{"formula": "Co (0001) on a WC-terminated W2C (110) substrate", "xc": "ML-r2SCAN+rVV10", "remark": "this method failed a lab check", "work of separation [J/m²]": 4.3}